Estimated by a model fitted to DFT

monoclinic ZrO2, Na substituting for Zr paired with substitutional Ti on the Zr sublattice / estimated HSE06 (remark: shallow levels aren't counted) / thermodynamic charge transition level (-3/-4) from the valence band 4.56 eV
MgO in Fm-3m, Ge on Mg's site next to interstitial Ni / ML-HSE06 (remark: shallow levels aren't counted) / +3/+2 level relative to the VBM 2.79 eV
HfZrO4 in Pc, B on Zr's site next to Mg on Zr's site, an ordered alloy / ML-predicted HSE06 / energy gain upon B_Zr(-3) + Mg_Zr(-2) → B_Zr–Mg_Zr(-5) -0.42 eV
β-SiC, Sr on Si's site next to Ta on C's site / estimated HSE06 / association energy for Sr_Si(0) + Ta_C(+1) → Sr_Si–Ta_C(+1) 1.78 eV
silicon, Pd_Si substitutional defect immediately neighbouring Sb occupying one Si site / ML-estimated HSE06 / complex binding energy with E_F at the valence band's top -0.18 eV
SiGe, ordered as zinc blende (the real alloy is random), nearest-neighbor pair of aluminum at a germanium site and silver at a germanium site / ML-HSE06 (remark: shallow levels aren't counted) / position of the 0/-1 level above the VBM 0.22 eV
c-BN, nearest-neighbor pair of interstitial Fe and a Mg_B substitution / estimated HSE06 / reaction energy gain for Mg_B(-1) + Fe_i(+1) → Mg_B–Fe_i(0) 1.39 eV
diamond, N_C-O_C pair / ML-predicted HSE06 / pair binding energy at total charge -1 4.43 eV
HfO2 in Pca21, one Y atom in place of a host Hf atom and substitutional Lu on the Hf site on neighbouring sites / ML-predicted HSE06 (remark: shallow levels aren't counted) / position of the +2/+1 level above the VBM 0.39 eV
bixbyite In2O3, interstitial Ni atom paired with substitutional Zn on the In site at nearest-neighbour distance / ML-predicted HSE06 / fixed-charge binding energy for Zn_In(-1) + Ni_i(+2) → Zn_In–Ni_i(+1) 1.54 eV
α-quartz SiO2, nearest-neighbor pair of substitutional N on the O sublattice and Li substituting for Si / ML-HSE06 (remark: shallow levels aren't counted) / (-1/-2) level measured from the valence band maximum 4.74 eV
Cu2O in Pn-3m, interstitial Mo atom carrying total charge 0, cuprite / ML-estimated r2SCAN / migration barrier 0.8 eV
rutile GeO2, W on interstitial sites [+4] / estimated HSE06 / kinetic barrier to long-range diffusion 2.21 eV
wurtzite AlN, nearest-neighbour configuration of a single As atom replacing N and S occupying one N site / ML-estimated HSE06 / stabilization energy of the pair in As_N(+1) + S_N(+1) → As_N–S_N(+2) -0.29 eV
wurtzite GaN in P63mc, Y at a site normally held by Ga adjacent to the O_i defect / surrogate HSE06 (remark: shallow levels aren't counted) / 0/-2 ionization level above the VBM 2.45 eV
β-Ga2O3, single O interstitial and the Cr interstitial on neighbouring sites / ML-predicted HSE06 / binding energy for E_F pinned at the host's own trapped hole's level -0.96 eV
hafnon (HfSiO4), complex of beryllium at a hafnium site and nitrogen at an oxygen site / ML-HSE06 / binding energy evaluated at mid-gap -0.5 eV
bulk 2H-MoS2, complex of the V_Mo defect and Na substituting for Mo at nearest-neighbour separation / surrogate HSE06 / binding energy (positive if they attract) (Na_Mo(-1) + v_Mo(0) → Na_Mo–v_Mo(-1)) 2.46 eV
alpha-Al2O3 in R-3c, Hf_Al-Na_Al complex / estimated HSE06 (remark: shallow levels aren't counted) / -1/-2 level, VBM-referenced 7.68 eV
tetragonal rutile SnO2, Al_Sn-C_Sn pair / ML-HSE06 (remark: shallow levels aren't counted) / transition level for +1/0 relative to the VBM 0.67 eV
GaSb-I, complex of carbon on the gallium site and a gallium vacancy / ML-predicted HSE06 / neutral complex dissociation energy 1.19 eV
hexagonal La2O3 in P-3m1, B on La's site next to Re on La's site / ML-estimated HSE06 / reaction energy gain for B_La(0) + Re_La(-2) → B_La–Re_La(-2) 0.96 eV